Surrogate-model predictions for materials that may not exist (not calculations).

ML-r2SCAN run on ErAs on ZnS(001) finished: specific interface energy γi = -0.4 J/m^2